Surrogate-model predictions

Calculations on silicon hopping via vacancies in TaN in P-6m2 (WC-type, on N's site, paired with a vacancy of N) with surrogate r2SCAN yield a hopping barrier for long-range diffusion of 5.35 eV. Calculations on Sb in place of one Ga atom paired with Ta substituting for Ga in cubic GaP with ML-predicted HSE06 yield a Fermi-level-dependent binding energy at the valence band's top of -1.36 eV. Calculations on the nearest-neighbour pair of As substituting for Hf and a single Co interstitial in HfO2 in Pca21 with estimated HSE06 yield a binding energy (positive if they attract) (between neutral defects) of 2.29 eV. With ML-estimated HSE06, we obtain for Mn substituting for Sc and the Ge-on-Sc substitution on neighbouring sites in cubic Sc2O3 a binding energy for Ge_Sc(+1) + Mn_Sc(-1) → Ge_Sc–Mn_Sc(0) of 0.45 eV. Calculations on an Ag_Ga substitution next to an O_i interstitial in wurtzite GaN with ML-HSE06 yield a binding energy with pair and constituents neutral of 0.85 eV. With surrogate HSE06, we obtain for substitutional Ag on the Si site with an interstitial Cu atom as its nearest neighbour in silicon a binding energy (positive if they attract) (Fermi level at the valence band's top) of 0.45 eV. With ML-HSE06, we obtain for Sb at a site normally held by Si with N on the Si sublattice as its nearest neighbour in 4H-SiC in P63mc (remark: shallow levels aren't counted) a transition level for +1/0 relative to the VBM of 1.86 eV. With surrogate HSE06, we obtain for a Li_Sn substitution paired with a Mn interstitial in litharge-type SnO an energy gain upon Li_Sn(-1) + Mn_i(+2) → Li_Sn–Mn_i(+1) of 1.11 eV. Calculations on Br interstitial carrying total charge +3 in zinc-blende ZnS with surrogate r2SCAN yield a migration energy of 1.17 eV. Calculations on La on In's site next to a vacancy of P in zinc-blende InP in F-43m with surrogate HSE06 yield a binding energy (positive if they attract) (La_In(0) + v_P(+3) → La_In–v_P(+3)) of 0.26 eV. Calculations on a complex of the In_Al substitutional defect and Se at a site normally held by O at nearest-neighbour separation in sapphire (Al2O3) with estimated HSE06 yield a binding energy evaluated at the valence band's top of 0.43 eV. Calculations on a single Ge atom replacing Zn directly beside interstitial O in wurtzite ZnO with ML-estimated HSE06 yield a defect-pair binding energy for Ge_Zn(0) + O_i(0) → Ge_Zn–O_i(0) of 0.67 eV. Calculations on one F atom in place of a host O atom and substitutional Cd on the In site side by side in bixbyite In2O3 with surrogate HSE06 yield a neutral complex dissociation energy of 2.58 eV. With estimated HSE06, we obtain for interstitially diffusing Ga in the +1 charge state in TiO2 (rutile) a migration enthalpy of 0.79 eV. Calculations on a complex of the B-on-Si substitution and a single Be atom replacing Si at nearest-neighbour separation in α-quartz SiO2 in P3221 with ML-estimated HSE06 yield a binding energy (positive if they attract) (B_Si(-1) + Be_Si(-1) → B_Si–Be_Si(-2)) of -0.09 eV. With ML-HSE06, we obtain for Mg at a site normally held by Al adjacent to one Nb atom in place of a host Al atom in B3 AlAs a binding energy of the pair in charge state -1 of 0.08 eV.